{"formula": "Cu5YP2", "sg": "No. 71", "xc": "ML-r2SCAN meta-GGA", "elastic constant C13 [GPa]": 91}
{"formula": "NiRhMg5", "sg": "No. 123", "xc": "ML-r2SCAN meta-GGA", "elastic constant C13 [GPa]": 50}
{"formula": "Pd2RuSc4", "sg": "No. 5", "xc": "ML-r2SCAN meta-GGA", "elastic constant C13 [GPa]": 75}
{"formula": "Zr4ScN2S", "sg": "No. 187", "xc": "ML-r2SCAN meta-GGA", "elastic constant C13 [GPa]": 99}
{"formula": "BaAl2OF4", "sg": "P2", "xc": "ML-PBEsol+U", "elastic constant C13 [GPa]": 32}
{"formula": "CaSbO2At", "sg": "P1", "xc": "ML-r2SCAN meta-GGA", "elastic constant C13 [GPa]": 17}
{"formula": "IrSr3", "sg": "No. 193", "xc": "ML-r2SCAN+rVV10", "elastic constant C13 [GPa]": 13}
{"formula": "Sc2Mn2Ni2GeSi", "sg": "P-4m2", "xc": "ML-r2SCAN meta-GGA", "elastic constant C13 [GPa]": 93}